Neural-network predictions for possibly hypothetical materials

At the ML-r²SCAN level, BaLa2S4 (Pnma) shows an ε<sub>elec</sub> from r2SCAN of 5.52.